Properties predicted by machine learning for known or invented materials (not first-principles results)

formula & symmetry & method & electron polaron binding energy [meV] \\
\hline
Zn2Hf7O16 & No. 148 & ML-r2SCAN meta-GGA & 244 \\
ordered AgInTe0.5Se1.5 & No. 5 & ML-r2SCAN+rVV10 and r2SCAN & 3 \\
AgIn3P2S2 & P-4m2 & ML-r2SCAN+rVV10 and r2SCAN & 8 \\
Hf(CN2)2 & No. 60 & ML-r2SCAN meta-GGA & 176 \\